Surrogate-model predictions

polar orthorhombic HfO2 in Pca21, nearest-neighbor pair of Lu in place of one Hf atom and substitutional Ca on the Hf sublattice; surrogate HSE06; complex binding energy, Ca_Hf(0) + Lu_Hf(0) → Ca_Hf–Lu_Hf(0): 0.66 eV
cubic diamond (C), H at an interstitial site with P at a site normally held by C as its nearest neighbour; ML-estimated HSE06 (remark: shallow levels aren't counted); +2/+1 charge-state transition energy above the VBM: 0.53 eV
wurtzite AlN, complex of Mn replacing Al and the vanadium interstitial; ML-predicted HSE (remark: shallow levels aren't counted); trap level E$_t$ − E$_v$ (+/0): 3.33 eV
litharge-type SnO, complex of Na at a Sn site and W substituting for Sn; ML-HSE06; charge-neutral pair binding energy: 1.02 eV
4H-SiC in P63mc, Ag substituting for C immediately neighbouring a single Ag atom replacing C; ML-HSE06; defect-pair binding energy for Ag_C(-2) + Ag_C(-1) → Ag_C–Ag_C(-3): 0.74 eV
ZB GaAs, 1NN complex of P occupying one As site with one Mg atom in place of a host Ga atom; ML-estimated HSE06; binding energy, neutral complex from neutral partners: 0.19 eV
BN in F-43m, Cr migration by the interstitial mechanism, zinc-blende, charge 0; surrogate HSE06; migration barrier: 2.05 eV
monoclinic ZrO2 in P21/c, first-neighbour pair formed by the Nb_Zr substitutional defect and the Te_O substitutional defect; ML-HSE06; fixed-charge binding energy for Nb_Zr(0) + Te_O(0) → Nb_Zr–Te_O(0): 0.53 eV
wurtzite GaN, first-neighbour pair formed by Al substituting for Ga and one W atom in place of a host Ga atom; ML-HSE06 (remark: shallow levels aren't counted); ε(+3/+2) − E_V: 1.2 eV
zinc-blende ZnSe, Na_Zn-V_Se complex; ML-HSE06; binding energy of the complex formed via Na_Zn(-1) + v_Se(0) → Na_Zn–v_Se(-1): 0.72 eV
zinc-blende InP, nearest-neighbour configuration of the Se_P substitutional defect and the Fe_In substitutional defect; ML-predicted HSE06 (remark: shallow levels aren't counted); E(+1/0) − E_VBM: 0.24 eV
silicon, selenium atom occupying a silicon site paired with an extra, interstitial potassium atom; surrogate HSE06 (remark: shallow levels aren't counted); +2/+1 level, VBM-referenced: 0.24 eV
wurtzite ZnO, +2 state of Se on O moving with a neighbouring V_O; estimated r2SCAN; migration barrier: 1.79 eV
YF3 in Pnma, interstitial Ge atom in the +2 charge state, orthorhombic; ML-r2SCAN; kinetic barrier to long-range diffusion: 1.48 eV
quartz-type GeO2, substitutional N on the O sublattice paired with interstitial K; estimated HSE06 (remark: shallow levels aren't counted); +1/0 ionization level above the VBM: 2.41 eV
2H-MoS2 in P63/mmc, vacancy left by a missing Mo atom paired with one Ge atom in place of a host Mo atom at nearest-neighbour distance; estimated HSE06 (remark: shallow levels aren't counted); transition level below conduction band (-1/-2): 0.9 eV
HfZrO4 in Pc, Cu_i-O_i pair, an ordered alloy; ML-predicted HSE06 (remark: shallow levels aren't counted); +2/0 level relative to the VBM: 1.9 eV
HfSiO4 in I41/amd, one S atom in place of a host O atom adjacent to the C-on-Si substitution; ML-HSE06; binding energy of the neutral pair: 1.64 eV
rutile SnO2 in P42/mnm, Al-on-Sn substitution directly beside B occupying one Sn site; ML-predicted HSE06 (remark: shallow levels aren't counted); location of ε(-1/-2) above the valence band edge: 1.59 eV
fluorite CaF2, +4 state of Zr interstitial; ML-estimated HSE06; migration barrier: 2.87 eV
bixbyite In2O3, interstitial Fe atom adjacent to the Li-on-In substitution; ML-estimated HSE06; binding energy of the pair in charge state 0: 2.9 eV
θ-Al2O3, nearest-neighbor pair of tungsten in place of one aluminum atom and carbon replacing an aluminum atom; ML-HSE06 (remark: shallow levels aren't counted); 0/-1 level, VBM-referenced: 4.96 eV
zinc-blende GaP, Ge(i) in charge state +2; ML-predicted r2SCAN; migration barrier: 1.27 eV
CdTe in F-43m, Mn migration by the interstitial mechanism, zinc-blende, charge +2; ML-HSE06; long-range migration barrier: 0.59 eV